TlPb₀.₄Se₀.₆I₃ is characterized by a room-temperature ML-estimated band gap E_g of 1.7 electron volts.
Fe₀.₉₈Tl₀.₀₂WN₂ is characterized by a room-temperature ML-estimated band gap E_g of 0.17 electron volts.
K0.94Na0.06Ag2PS4 is characterized by a room-temperature ML-estimated band gap E_g of 2.9 electron volts.
SiReO₄ is characterized by a room-temperature ML-estimated band gap E_g of 1.8 electron volts.